Approximate values: calculated results with some random noise added.

At the approximate HSE06 level, the binding energy of the complex (neutral defects, positive if bound) for Al on Sn's site next to Ta on Sn's site in rutile SnO2 (P42/mnm) is about 2.58 eV.
In the case of Ga_Si at the a-Ti0.50(Si,Ge)0.50/Si0.5Ge0.5 contact (sample 2, plane 2, site 2, neighbors: 1 Ti, 2 Ge, 2 Si), the ΔE_seg (bulk reference) from approximate HSE06 (VASP, unrelaxed, k points: 2) is -0.93 eV.
Our approximate HSE06 estimate of the binding energy of the complex ((As_Si-V_O)^0 from As_Si^0 + V_O^0, positive if bound) for the As_Si–V_O pair in α-quartz SiO2 is about 2.32 eV.
At the approximate HSE06 level, the charge-state transition level (-/2-) referenced to the VBM for Hf on Al's site next to a vacancy of Al in wurtzite AlN (P63mc) is about 2.71 eV.
Result for He interstitial migration in zircon-type ZrSiO4 (I41/amd, q=0), approximate r2SCAN level, upper bound to the energy barrier for migration in three dimensions: about 0.6 eV.
The table lists the approximate HSE06 binding energy of the complex ((Sc_Hf-Zr_Hf)^0 from Sc_Hf^0 + Zr_Hf^0, positive if bound) for Sc on Hf's site next to Zr on Hf's site in monoclinic HfO2 (P21/c) as 0.22 eV.
Modelling a substitutional Te impurity (As or P site) at the In0.5Ga0.5As/InP(001) interface (incorporated dose: 1.43x10^14 at/cm2) with approximate r2SCAN, one finds that the relative energy for P-site substitution in the fourth InP atomic layer (main interface site = 0) is -0.02 eV.
Approximate r2SCAN puts the upper bound to the energy barrier for migration in three dimensions for vanadium interstitial migration in wurtzite ZnO (P63mc, q=+2, unpaired electrons: 3) (remark: In r2SCAN a form with the displaced host atom further from the guest, or the host further rearranged, lies up to 0.2 eV below the lowest compact form; At the lowest form or the saddle a carrier is only weakly bound, and spreads over much of the supercell) at 1.20 eV.
Within the approximate HSE06 approximation, the band offset shift (In0.25Ga0.75As − GaAs) for a substitutional B impurity (Ga or In site) at the In0.25Ga0.75As/GaAs(001) interface (incorporated dose: 1.56x10^14 at/cm2) takes the value 0.01 eV.
The approximate r2SCAN lowest energy found relative to the nearest-neighbour configuration for defects 3.22 Å apart in charge state -2 for Mg on Al's site next to N on O's site in alpha-Al2O3 (R-3c) (remark: Mg_Al–N_O(-2) is lower with its parts further apart) is about -0.50 eV.
